Estimated by a model fitted to DFT

compound, symmetry, case, functional, remark, result
4H-silicon carbide, #186, B_C–N_i center, ML-predicted DFT-HSE06, shallow levels aren't counted, trap level Et − Ev (0/-) 2.34 eV
ferroelectric orthorhombic hafnia, -, Mn_Hf–Ti_Hf center, surrogate DFT-HSE06, -, binding energy Eb (> 0 is attractive) for Mn_Hf^2- + Ti_Hf^0 → (Mn_Hf-Ti_Hf)^2- 0.2 eV